Estimates only: a machine-learned model predicted what each named method would give, and no value below is a calculation or measurement. Some random noise has been added.

For Sn(100) on RuSi(110) (caesium chloride structure) with Ti impurities at 1.4e15 cm⁻² where the two meet (remark: this method has passed no lab check, and failed one on pairs that react), the estimated r2SCAN+rVV10 relaxed work of separation is 3.0 J/m2.
Evaluating the relaxed separation work (lower of the values for leaving the impurity on the film or on the substrate) for Pd(001) in contact with Sr-ended SrSnO3(010) (orthorhombic perovskite structure) across an interface containing 3.1e14 atoms/cm² of O (remark: this method failed a lab check: a work of adhesion's change between two substrates) with estimated r2SCAN+rVV10 gives 1.05 J/m2.
The separation energy per unit area (after relaxation, impurity kept on the side that minimizes the energy) that estimated r2SCAN assigns to Cu(111) on zircon-type HfSiO4(101) with 10.3 atoms/nm² of C trapped beneath the film (remark: not checked against measurements) is 0.0 J/m².
The estimated r2SCAN+rVV10 number for the relaxed work of separation of δ-MoN-type MoN(10-10) covered first with N at 1/4 monolayer coverage and then with Os(0001) (remark: this method has passed no lab check, and failed one on pairs that react) is about 2.7 J/m2.
The estimated r2SCAN relaxed work of adhesion for Ta-ended CuAl2-type Ta2B(001) covered first with an amount of Cl equivalent to 0.56 ML and then with Nb(110) (remark: not checked against measurements) is about 0.2 J/m2.
In this work, the impurity-modified work of separation for Ce(001)/TaSi2(10-11) (C40 structure) with 0.40 ML of F between film and substrate (remark: this method has passed no lab check, and failed one on pairs that react) at the estimated r2SCAN+rVV10 level is 2.6 J/m².
The estimated r2SCAN+rVV10 data give the work of separation for an overlayer of Hf(0001) on rock salt-type LiCl(001) with a sheet density of 9.3e14 B atoms per cm² at the buried interface (remark: this method failed a lab check: a work of adhesion's change between two substrates) as 0.7 J/m².
The relaxed film-substrate work of separation for the TiN(001)/Ti-ended 312 MAX-type Ti3SiC2(0001) interface with C at 0.27 monolayer coverage (remark: this method has passed no lab check, and failed one on pairs that react), according to estimated r2SCAN+rVV10, is 1.9 J/m².
Estimated r2SCAN | the Sc(0001)/MgAl2O4(001) (spinel structure) stack with 7.7 atoms/nm² of N between the layers (remark: not checked against measurements) | work of separation after relaxation | about 1.07 J/m²
Estimated r2SCAN+rVV10 | a film of Tl(0001) on α-cristobalite-type SiO2(001) with F at an areal density of 2.5 nm^-2 at the interface (remark: this method failed a lab check: a work of adhesion's change between two substrates) | relaxed separation work | 1.4 J/m2
Within estimated r2SCAN+rVV10, the work of separation (relaxed separated slabs minus the joined interface, per unit area, with the impurity on its preferred side) for Ag(111)/Ru-ended RuSi(111) (caesium chloride structure) with 1.4e15 C atoms per square centimetre between film and substrate (remark: this method has passed no lab check, and failed one on pairs that react) comes to 1.5 J/m².
Within the estimated r2SCAN approximation, the interfacial work of separation for Cu(001) bonded to N-ended tungsten carbide-type TaN(0001) with H at a dose of 1.9e14 cm^-2 in between (remark: not checked against measurements) takes the value 2.0 J/m².
When TiN(001) on Ti-ended TiB2(0001) (aluminium diboride structure) with 4.2 atoms of O per square nanometre trapped beneath the film (remark: this method has passed no lab check, and failed one on pairs that react) is treated with estimated r2SCAN+rVV10, the film-substrate work of separation (including relaxation, with the impurity remaining on the surface where it is more stable) is 1.6 J/m².
In the estimated r2SCAN description of an interface holding H at a dose of 1.1e15 cm^-2 between Ta(110) and molybdenum disilicide-type WSi2(101) (remark: not checked against measurements), the work of separation (relaxed, with the impurity staying on whichever surface gives the lower energy) is 2.6 J/m².
Based on estimated r2SCAN+rVV10, the film-substrate work of separation (including relaxation, with the impurity remaining on the surface where it is more stable) for the Cd(0001)/polar orthorhombic hafnia-type ZrO2(100) boundary decorated with 10.4 atoms/nm² of F (remark: this method failed a lab check: a work of adhesion's change between two substrates) is estimated at about 1.4 J/m².
Evaluating the relaxed separation energy per unit area for a film of Mo(110) on CaO(110) (rock salt structure) with F at 12.4 atoms per nm² at the interface (remark: this method failed a lab check: a work of adhesion's change between two substrates) with estimated r2SCAN+rVV10 gives about 1.79 J/m2.
Question: For Cu(001) bonded to N-ended TaN(10-12) (tungsten carbide structure) with 8.0e14 O atoms per square centimetre in between (remark: this method has passed no lab check, and failed one on pairs that react), what is the relaxed separation energy per unit area in estimated r2SCAN+rVV10? Answer: 1.44 J/m2.
